Calculated results with some random noise added

approximate hybrid DFT (HSE06) run on monoclinic hafnium oxide [P21/c, No. 14], Sc substitutional on Hf paired with a Zr substitutional on Hf (remark: the host may rearrange around Sc_Hf(+1)) finished: binding energy for (Sc_{Hf}–Zr_{Hf}) (q = +1) from Sc_{Hf} (q = +1) + Zr_{Hf} (q = 0) (positive if bound) = 0.17 eV